Estimates, from a fitted model

Columns: ML-estimated hardness [gigapascals]; ML-estimated thermal conductivity [W/(m K)]
Cu<sub>1.1</sub>Pt<sub>0.83</sub>Pd<sub>0.14</sub>Bi<sub>0.97</sub>S<sub>0.888</sub>O<sub>2.072</sub>: 2.60 1.39
Pr0.95Y0.05DyO3: 7.8 1.89
Hf<sub>0.9</sub>Nb<sub>0.1</sub>B<sub>2</sub>: 20.1 84
Na3Sr3AlAs4: 3.34 1.34
Nd<sub>3</sub>Ho<sub>5</sub>Cr<sub>2</sub>O<sub>18</sub>: 8.5 1.65
La3Fe5O12: 8.5 4.32
ErSn₁.₆Si₀.₄: 2.47 18.7
CaGe4N2: 6.3 13.4
Nb2TlC: 3.77 24.2
Ba<sub>3</sub>NiV<sub>2</sub>S<sub>9</sub>: 2.59 0.77
Sc1.94Co0.06O3: 11.7 9.8
Nd1 Rh3 Si1: 4.92 18.4
Zn<sub>3</sub>Ga<sub>2</sub>Si<sub>6</sub>O<sub>18</sub>: 9.6 4.77
Ag<sub>3</sub>As: 1.52 20.9
Nd<sub>2</sub>RuO<sub>5</sub>: 8.9 3.18
Ti0.7872Cr0.0328Ta0.1Al1.08: 4.57 20.9
SrGe2Ru2: 5.0 18.2
tetragonal Mn<sub>2.15</sub>Ir<sub>4.7</sub>Au<sub>0.3</sub>B<sub>2</sub> (No. 127): 7.8 13.7
Ag4 P3 Sm1: 2.36 6.9
Eu<sub>2</sub>Ag<sub>2</sub>Sb<sub>8</sub>S<sub>15</sub>: 1.28 0.66
Cs<sub>0.05</sub>Mn<sub>2.15</sub>B<sub>2</sub>Ir<sub>4.95</sub>: 6.8 10.9
NaNb<sub>2</sub>SbS<sub>10</sub>: 2.11 1.21
Ta2CO: 17.3 28.0
Ti0.9Nb0.1C: 31.1 35.3
RbC: 1.12 2.14
cubic TaC<sub>0.5784</sub>Si<sub>0.3856</sub> (No. 225): 10.7 18.7
cubic YbPd<sub>2</sub> (No. 227): 3.41 19.9
SnBMo: 8.3 20.7
Ho<sub>1.8</sub>Sc<sub>0.2</sub>O<sub>3</sub>: 8.9 5.8
Te3Pt2Rh: 2.15 25.9
Ga6O (Pm-3m): 3.50 3.91
Sn<sub>3</sub>As<sub>4</sub>: 1.74 12.5